Surrogate-model predictions

## low quartz (silicon(IV) oxide), Cᵢ–Fᵢ complex
ML-hybrid DFT (HSE06) results
remark: shallow levels aren't counted
acceptor level (-1/0) above Ev: 4.89 eV

## Cu2O [Pn-3m], W on Cu's site next to interstitial Li
ML-estimated hybrid DFT (HSE06) results
remark: shallow levels aren't counted
donor level (0/+1) above Ev: 1.21 eV